BiScIn2O6 (R3) was studied in ML-r2SCAN meta-GGA, where its ε(0) equals 25.1. the Zr5Ge3/Ga2AsSb(110) metal-semiconductor junction was studied in ML-r2SCAN meta-GGA, where its specific interfacial energy equals 0.36 J/m^2. Within ML-r2SCAN meta-GGA, Sc3CuSiS7 (P6_3) is found to have a conduction-band effective mass of 1.04 mₑ. As vacancy in BaMg2As2 (P-3m1) was studied in ML-DD-RSH-CAM (remark: further charges may be stable), where its ε(+/0) − E_v equals 1.86 eV. a-Si–Sb–Se (29 at.% Si, 31 at.% Sb and 40 at.% Se) was studied in ML-r2SCAN with HSE06's shift (remark: a learned potential made the glass; this method failed a lab check), where its estimated band gap energy by the Tauc method equals 0.96 eV. Sr2V3O9 (Cc) was studied in ML-r2SCAN+U, where its ΔE_f equals -2.84 eV/atom. Within ML-r2SCAN meta-GGA, a neutral Sb vacancy in Na3SbS3 (P213) (Sb-rich) is found to have an energy of formation of 2.66 eV. Within ML-r2SCAN meta-GGA, Li4Zn7Cd (P-1) is found to have an estimated E_g of 0.00 eV.